# ML estimates

We ran ML-r2SCAN on a neutral S vacancy in In3PS3 (space group Cm) (S-rich) and found that its defect formation energy is 1.35 eV. When a neutral V(N) center in tetragonal CoMnN₂ (space group I4̄2d) (nitrogen-rich environment) is calculated with ML-r2SCAN, the defect formation energy is 1.45 eV. We ran ML-r2SCAN on a neutral V(N) center in hexagonal MnHfN₂ (space group P6̄m2) (nitrogen-rich environment) and found that its defect formation energy is 1.85 eV. When a neutral V(O) center in cubic LuMn₃Al₄O₁₂ (space group Im3̄) (oxygen-rich environment) is calculated with ML-r2SCAN+U, the defect formation energy is 5.26 eV. We ran ML-r2SCAN on a neutral O vacancy in ZrNbO4 (space group Cmmm) (O-rich) and found that its defect formation energy is 6.16 eV. When a neutral V(Ba) center in cubic BaMg₃ (space group Fm3̄m) (barium-rich environment) is calculated with ML-r2SCAN, the defect formation energy is 1.19 eV. When a neutral V(S) center in rhombohedral K₂Pt₃SnS₆ (space group R3̄m) (sulfur-rich environment) is calculated with ML-r2SCAN+rVV10, the defect formation energy is 2.58 eV. We ran ML-r2SCAN+rVV10 on a neutral V(Se) center in cubic SeTe (space group Fm3̄m) (selenium-rich environment) and found that its defect formation energy is -0.03 eV. When a neutral Ag vacancy in Ba4SrAg2 (space group P-1) (Ag-rich) is calculated with ML-r2SCAN, the defect formation energy is 0.51 eV. We ran ML-r2SCAN on a neutral V(Te) center in monoclinic Al₄SbSiTe₃ (space group C2/m) (tellurium-rich environment) and found that its defect formation energy is 2.77 eV. When a neutral V(O) center in tetragonal Er₂Se₃O₁₂ (space group P4̄2₁m) (oxygen-rich environment) is calculated with ML-r2SCAN, the defect formation energy is 1.30 eV. We ran ML-r2SCAN on a neutral V(Nb) center in tetragonal TaNb₂Ga (space group P4/mmm) (niobium-rich environment) and found that its defect formation energy is 2.35 eV. We ran ML-r2SCAN on a neutral Vac(N) center in hexagonal V₄GaSiN₂ (space group P6̄m2) (nitrogen-rich environment) and found that its defect formation energy is 2.64 eV. We ran ML-r2SCAN on a neutral Zr vacancy in TcZr2Zn5 (space group I4/mmm) (Zr-rich) and found that its defect formation energy is 2.04 eV. We ran ML-r2SCAN on a neutral V(Y) center in tetragonal Y₂FePt₃Si₄ (space group P4̄m2) (yttrium-rich environment) and found that its defect formation energy is 4.37 eV. We ran ML-r2SCAN on a neutral V(N) center in orthorhombic YCoN₂ (space group Amm2) (nitrogen-rich environment) and found that its defect formation energy is 0.73 eV.